| compound | symmetry | case | method | remark | result |
|---|---|---|---|---|---|
| amorphous Si60Hf40 oxynitride with 39% N | - | - | ML-r2SCAN+rVV10 | a learned potential made the glass | dens. 5.63 g cm⁻³ |
| GaZnSrSi5As2 | P-3m1, no. 164 | Te_As | ML-r2SCAN with HSE06 band edges | further charges may be stable | (0/-) charge transition level above the VBM 0.85 eV |
| interface between ZrRu and β-Ga2O3(-201) | - | - | ML-r2SCAN | - | areal energy density of the interface -1.45 J/m^2 |
| Pm-3m ScAl3(111) on P-6m2 WC(10-11) | - | - | ML-r2SCAN+rVV10 | this method failed a lab check | work of separation per unit area 3.68 J/m^2 |
| cubic Fe(111)/B1 NaH(100) | - | - | ML-r2SCAN+rVV10 with HSE06 band edges | this method failed a lab check | φBn 1.19 eV |
| RhNb6Ti6C | P3, no. 143 | - | ML-r2SCAN | - | r2SCAN plasma frequency 2.64 eV |
| GaCu2Rb3O6(10-1) | C2/m, no. 12 | - | ML-r2SCAN | - | valence band maximum below the vacuum level 3.76 eV |
| orthorhombic ScGe2(010)/hexagonal InN(10-10) | - | - | ML-r2SCAN+rVV10 with HSE06 band edges | this method failed a lab check | φBn -0.86 eV |
| PuCrBa2O6 | Fm-3m, no. 225 | chromium vacancy migration, ion charge: 1, path: the easiest | ML-r2SCAN+U on a learned potential's paths | - | migration barrier Em 3.84 eV |
| monolayer HfSe2 on Sn(101) | - | - | ML-r2SCAN+rVV10 | - | unrelaxed work of separation W_sep 0.39 J/m^2 |
| InGe2Au | Pnma | (100) surface | ML-LDA | - | surface energy 0.81 J/m^2 |
| interface between NiSi and O-terminated diamond(110) | - | - | ML-r2SCAN | - | areal energy density of the interface -1.52 J/m^2 |